{"compound": "triclinic Bi₃(As₂O₇)₂", "space_group": "P1̄", "method": "ML-r²SCAN+rVV10", "effective hole mass [m_e]": 6.2}
{"compound": "LiBaInO3", "space_group": "P21/m", "method": "ML-DFT (r2SCAN)", "effective hole mass [m_e]": 2.92}
{"compound": "monoclinic Mg₄RuO₅", "space_group": "C2/m", "method": "ML-DFT (r2SCAN)", "effective hole mass [m_e]": 3.5}
{"compound": "monoclinic FrBe₂F₅", "space_group": "C2", "method": "ML-DFT (r2SCAN)", "effective hole mass [m_e]": 15.3}
{"compound": "trigonal Ba₂(BO₃)Cl", "space_group": "P3̄m1", "method": "ML-DFT (r2SCAN)", "effective hole mass [m_e]": 2.27}
{"compound": "rhombohedral NaYTeSe", "space_group": "R3m", "method": "ML-r²SCAN+rVV10", "effective hole mass [m_e]": 0.64}
{"compound": "Al2In6GaAs3P6", "space_group": "P2", "method": "ML-r²SCAN+rVV10", "effective hole mass [m_e]": 0.47}
{"compound": "rhombohedral Rb₂PuNb₃O₁₂", "space_group": "R3̄m", "method": "ML-DFT (r2SCAN)", "effective hole mass [m_e]": 2.97}